According to ML-r2SCAN+rVV10 with HSE06 band edges, Ia-3 In2O3(100) on P63mc CdSe(11-20) has a barrier height for holes going from In2O3 to CdSe of -1.6 eV. According to ML-r2SCAN+rVV10 on a learned potential's paths, K vacancy migration in K3NaTl2I6 [No. 12] (ion charge: 2, path: the easiest) has an activation energy for migration of 0.6 eV.